Estimated by a model fitted to DFT

ML-r2SCAN+rVV10 run on β-W(110) on a cubic Y2Ti2O7(110) substrate (remark: this method failed a lab check: work of separation) finished: work of separation = 2 J/m²
ML-r2SCAN+rVV10 run on hexagonal C(0001) on a pyrite-type CuS2(100) substrate finished: work of separation = 0.3 J/m²
ML-r2SCAN+rVV10 run on Pm-3m VRh3(100) on P4/mmm FePt(100) finished: work of separation = 5.33 J/m²
ML-r2SCAN+rVV10 run on tetragonal Dy2O2Te(101) on a hexagonal ZnS(10-10) [4H polytype] substrate finished: work of separation = 0.95 J/m²
ML-r2SCAN+rVV10 run on cubic InP(100) on a cubic Mg2Sn(111) substrate finished: work of separation = 1.41 J/m²
ML-r2SCAN+rVV10 run on Im-3m Ta(100) on F-43m ScPtSb(110) (remark: this method failed a lab check: work of separation) finished: work of separation = 2.72 J/m²
ML-r2SCAN+rVV10 run on CsCl-type SmRh(110) on a L10 NbIr(101) substrate finished: work of separation = 3.6 J/m²
ML-r2SCAN+rVV10 run on P6222 NbSi2(0001) on Im-3m Ta(110) finished: work of separation = 5.05 J/m²
ML-r2SCAN+rVV10 run on tetragonal MnO2(100) on a rhombohedral Ca2AsI(0001) substrate finished: work of separation = 0.52 J/m²
ML-r2SCAN+rVV10 run on tetragonal Nb3B2(100) on a cubic GeTe(110) substrate (remark: this method failed a lab check: work of separation) finished: work of separation = 3.3 J/m²
ML-r2SCAN+rVV10 run on perovskite YCrO3(100) on a cubic Cu3VS4(110) substrate finished: work of separation = 1.16 J/m²
ML-r2SCAN+rVV10 run on Fd-3m LaRu2(100) on P6/mmm LaGa2(10-12) finished: work of separation = 2.62 J/m²
ML-r2SCAN+rVV10 run on TaN(10-10) (P-6m2) on a tetragonal YPO4(110) substrate (remark: this method failed a lab check: work of separation) finished: work of separation = 0.57 J/m²
ML-r2SCAN+rVV10 run on pyrite-type PdAs2(110) on a cubic LaPb3(110) substrate finished: work of separation = 1.7 J/m²
ML-r2SCAN+rVV10 run on Al3Sc(111) on Re-ended ReB2(0001) (rhenium diboride structure) (remark: this method has passed no lab check, and failed one on pairs that react) finished: work of separation = 4.24 J/m²
ML-r2SCAN+rVV10 run on monoclinic AlNbO4(110) on a half-Heusler TaRuSb(110) substrate finished: work of separation = 1.66 J/m²
ML-r2SCAN+rVV10 run on I-43d Y2C3(110) on P63/mmc Os(0001) finished: work of separation = 2.88 J/m²
ML-r2SCAN+rVV10 run on Fm-3m Au(100) on Fm-3m Cu(100) finished: work of separation = 3.11 J/m²
ML-r2SCAN+rVV10 run on tetragonal Ti5Te4(110) on a tetragonal AgInSe2(103) substrate (remark: this method failed a lab check: work of separation) finished: work of separation = 0.64 J/m²
ML-r2SCAN+rVV10 run on palmierite-type Ba3P2O8(0001) on a rhombohedral CaPdF6(01-12) substrate finished: work of separation = 0.39 J/m²
ML-r2SCAN+rVV10 run on monoclinic Gd3BiO3(100) on a hexagonal WSe2(0001) substrate finished: work of separation = 0.34 J/m²
ML-r2SCAN+rVV10 run on P63/mmc Re(10-10) on I-4 Zr3Te(100) finished: work of separation = 3.69 J/m²
ML-r2SCAN+rVV10 run on CoAl(110) in contact with Ta-terminated TaN(0001) (tungsten carbide structure) (remark: this method has passed no lab check, and failed one on pairs that react) finished: work of separation = 5.15 J/m²
ML-r2SCAN+rVV10 run on P4132 Nb3Al2C(100) on P63/mmc Ru(0001) finished: work of separation = 4.64 J/m²
ML-r2SCAN+rVV10 run on rock-salt LuN(100) on a cubic LaN(100) substrate finished: work of separation = 0.87 J/m²
ML-r2SCAN+rVV10 run on cubic TbHg(110) on an orthorhombic ThS2(100) substrate (remark: this method failed a lab check: work of separation) finished: work of separation = 1.65 J/m²
ML-r2SCAN+rVV10 run on Fd-3m LiGa(110) on P21/c LaTaO4(100) (remark: this method failed a lab check: work of separation) finished: work of separation = 0.96 J/m²
ML-r2SCAN+rVV10 run on V(110) in contact with RhSi(001) (FeSi type) (remark: this method has passed no lab check, and failed one on pairs that react) finished: work of separation = 4.4 J/m²
ML-r2SCAN+rVV10 run on hexagonal Pm(0001) on a tetragonal Co2B(211) substrate finished: work of separation = 3.6 J/m²
ML-r2SCAN+rVV10 run on α-NdB3O6(10-1) on a tetragonal Si3Ge(110) [diamond structure (100)] substrate finished: work of separation = 0.59 J/m²
ML-r2SCAN+rVV10 run on fcc Pb(110) on an orthorhombic PtSi(011) substrate finished: work of separation = 1.37 J/m²
ML-r2SCAN+rVV10 run on Fm-3m ScB12(111) on R-3m NaScO2(0001) (remark: this method failed a lab check: work of separation) finished: work of separation = 0.93 J/m²